Estimates from a network trained on simulations for real and hypothetical materials (not simulated directly):

According to ML-r2SCAN+rVV10, two-layer VI2 (remark: this method failed a lab check) has a work of separation of 0.206 J m⁻².
At the ML-r2SCAN+rVV10 level, two-layer NbCoS4 (remark: this method failed a lab check) shows a work of separation of 0.347 J m⁻².
At the ML-r2SCAN+rVV10 level, two-layer SnI2 (remark: this method failed a lab check) shows a work of separation of 0.186 J m⁻².
At the ML-r2SCAN+rVV10 level, bilayer PdS (remark: this method failed a lab check) shows a work of separation of 0.496 J m⁻².
According to ML-r2SCAN+rVV10, two-layer Ta2Pd3S5 (remark: this method failed a lab check) has a work of separation of 0.381 J m⁻².
According to ML-r2SCAN+rVV10, two-layer MoCdTeO6 (remark: this method failed a lab check) has a work of separation of 0.552 J m⁻².
According to ML-r2SCAN+rVV10, two-layer CuBr2Cl (remark: this method failed a lab check) has a work of separation of 0.240 J m⁻².
According to ML-r2SCAN+rVV10, two-layer Fe3Br4 (remark: this method failed a lab check) has a work of separation of 0.235 J m⁻².
At the ML-r2SCAN+rVV10 level, two-layer LuHI (remark: this method failed a lab check) shows a work of separation of 0.247 J m⁻².
According to ML-r2SCAN+rVV10, two-layer TaRuSe4 (remark: this method failed a lab check) has a work of separation of 0.360 J m⁻².
At the ML-r2SCAN+rVV10 level, two-layer Mg2Tl2Se5 (remark: this method failed a lab check) shows a work of separation of 0.284 J m⁻².
At the ML-r2SCAN+rVV10 level, two-layer ScOCl (remark: this method failed a lab check) shows a work of separation of 0.209 J m⁻².
At the ML-r2SCAN+rVV10 level, two-layer ZrTiS4 (remark: this method failed a lab check) shows a work of separation of 0.296 J m⁻².
At the ML-r2SCAN+rVV10 level, two-layer NbGe2Br2 (bulk space group 12) (remark: this method failed a lab check) shows a work of separation of 0.263 J m⁻².
According to ML-r2SCAN+rVV10, bilayer YCl3 (group 12) (remark: this method failed a lab check) has a work of separation of 0.149 J m⁻².
According to ML-r2SCAN+rVV10, two-layer HfNbS4 (remark: this method failed a lab check) has a work of separation of 0.325 J m⁻².
According to ML-r2SCAN+rVV10, two-layer TaAs3 (remark: this method failed a lab check) has a work of separation of 0.422 J m⁻².
According to ML-r2SCAN+rVV10, two-layer NbReTe4 (remark: this method failed a lab check) has a work of separation of 0.347 J m⁻².
At the ML-r2SCAN+rVV10 level, two-layer NbIrSe4 (remark: this method failed a lab check) shows a work of separation of 0.352 J m⁻².
At the ML-r2SCAN+rVV10 level, two-layer Ta2MoS6 (remark: this method failed a lab check) shows a work of separation of 0.368 J m⁻².
According to ML-r2SCAN+rVV10, bilayer Pt2TlSe3 (remark: this method failed a lab check) has a work of separation of 0.478 J m⁻².
At the ML-r2SCAN+rVV10 level, two-layer YI3 (remark: this method failed a lab check) shows a work of separation of 0.171 J m⁻².
According to ML-r2SCAN+rVV10, two-layer Pd2CrSe3 (remark: this method failed a lab check) has a work of separation of 0.448 J m⁻².
At the ML-r2SCAN+rVV10 level, two-layer AlGeTe3 (remark: this method failed a lab check) shows a work of separation of 0.249 J m⁻².